These calculated values have been blurred a little, so none is exact.

In approximate r²SCAN+rVV10 with HSE06 band edges, the hole barrier associated with a film of LiGa(110) (Fd-3m) on ScPtSb(110) (F-43m) (remark: this method failed a lab check: a barrier's change between two metals on one substrate) is -0.38 eV.
With exchange and correlation described by approximate DFT (r2SCAN), the energy relative to the main interface site (in place of Ga, in the third atomic layer of GaN) for In replacing Al or Ga at the interface of Al0.25Ga0.75N grown on GaN(0001) (2.85×10¹⁴ cm⁻²) is about 0.1 eV.
The approximate HSE06 with spin–orbit coupling functional places the segregation energy from the bulk for Sb-doped a-Ti0.50Si0.50/Si contact sample 26 (dopant on Si site 2, layer 2, coordination: 1 Ti + 4 Si) at -0.51 eV.
Question: For the Ga-Ga pair (GaTi–GaTi) in rutile O2Ti (remark: sensitive to the host's soft mode; Ga_Ti–Ga_Ti can rearrange into a lower defect), what is the binding energy (positive if they attract) (between neutral defects) in approximate hybrid DFT (HSE06)? Answer: 0.91 eV.
At the approximate r²SCAN+rVV10 with HSE06 band edges level, the conduction offset (film less substrate) for LaInO3(001) (Pnma)/PtAs2(110) (Pa-3) is 2.15 eV.
Question: For the β-Al0.75In0.5Ga0.75O3–β-AlIn0.5Ga0.5O3 heterointerface, (001) orientation, at the in-plane lattice constant of β-Ga2O3 (remark: this method failed a lab check: barrier for holes), what is the hole barrier from the first layer into the second in approximate dielectric-dependent hybrid with spin–orbit coupling? Answer: 0.11 eV.
If you need the transition level above valence band (+1/0) for Bi on Si's site next to Te on Si's site in diamond cubic Si (Fd-3m), approximate DFT (r2SCAN) gives 0.55 eV.
This section concerns N on O's site next to interstitial H in rutile GeO2 (P42/mnm) (remark: N_O–H_i(+6) can rearrange into a lower defect; N_O–H_i(+6) may not be converged; N_O–H_i(+4) may not be converged; the host may rearrange around N_O–H_i(+6)), whose transition level above valence band (+6/+4) in approximate hybrid DFT (HSE06) is -0.02 eV.
The entry for Be in the Al matrix (T = 700 K) records the approximate DFT (r2SCAN) segregation energy at the deepest site as about -0.72 eV.
Checked the approximate r²SCAN+rVV10 with HSE06 band edges valence offset (film less substrate) for Cu2CdGeTe4(001) (I-42m)/GeO2(100) (P4_2/mnm) and got about 3.95 eV.
The value we adopt for the approximate DFT (r2SCAN) migration barrier (in all three dimensions) of Sb_i diffusion in fluorite-type CaF2 (q=-1) (remark: The lowest form's or the saddle's largest moves, in the smaller cell and then in HSE06, add up to over 0.8 Å, so HSE06's value is less sure) is 0.26 eV.
Question: For a tellurium divacancy (VTe–VTe) in TeZn (#216) (remark: v_Te–v_Te can rearrange into a lower defect), what is the transition level above valence band (+2/0) in approximate hybrid DFT (HSE06)? Answer: about 1.1 eV.
